{"compound": "ScYCSe", "space_group": "Pmn21", "method": "ML-DFT (r2SCAN)", "solar absorptance α_s (opaque) [%]": 65.4}
{"compound": "Lu2SbS", "space_group": "R-3m", "method": "ML-DFT (r2SCAN)", "solar absorptance α_s (opaque) [%]": 56.3}
{"compound": "Pd4MnNb", "space_group": "C2/m", "method": "ML-DFT (r2SCAN)", "solar absorptance α_s (opaque) [%]": 41.3}
{"compound": "Ge4Pd3Cu", "space_group": "P4/mmm", "method": "ML-DFT (r2SCAN)", "solar absorptance α_s (opaque) [%]": 27.5}
{"compound": "TiCa3B4", "space_group": "P4/mmm", "method": "ML-DFT (r2SCAN)", "solar absorptance α_s (opaque) [%]": 48.7}
{"compound": "OsCa3O", "space_group": "Pm-3m", "method": "ML-DFT (r2SCAN)", "solar absorptance α_s (opaque) [%]": 55.8}
{"compound": "Pt4ScLa2Ge3", "space_group": "P-4m2", "method": "ML-DFT (r2SCAN)", "solar absorptance α_s (opaque) [%]": 48.1}
{"compound": "Al4CuPt3Y2", "space_group": "P-4m2", "method": "ML-DFT (r2SCAN)", "solar absorptance α_s (opaque) [%]": 32.2}
{"compound": "La4YSe5", "space_group": "I4/m", "method": "ML-r2SCAN+rVV10", "solar absorptance α_s (opaque) [%]": 42.1}
{"compound": "Mn16Cu2AsWO36", "space_group": "P-62m", "method": "ML-r2SCAN+U", "solar absorptance α_s (opaque) [%]": 77.8}
{"compound": "IrGaO4", "space_group": "R3m", "method": "ML-r2SCAN+rVV10", "solar absorptance α_s (opaque) [%]": 65.3}
{"compound": "Os2Ti3", "space_group": "P4/mmm", "method": "ML-DFT (r2SCAN)", "solar absorptance α_s (opaque) [%]": 44.1}
{"compound": "Bi3Y", "space_group": "P4mm", "method": "ML-DFT (r2SCAN)", "solar absorptance α_s (opaque) [%]": 31.5}
{"compound": "BaLiTi4S8", "space_group": "P-3m1", "method": "ML-DFT (r2SCAN)", "solar absorptance α_s (opaque) [%]": 69.3}
{"compound": "La6Sb2Te3I", "space_group": "C2/m", "method": "ML-r2SCAN+rVV10", "solar absorptance α_s (opaque) [%]": 60.1}
{"compound": "Ce16Te7Mo14AsC2", "space_group": "R-3m", "method": "ML-DFT (r2SCAN)", "solar absorptance α_s (opaque) [%]": 46.2}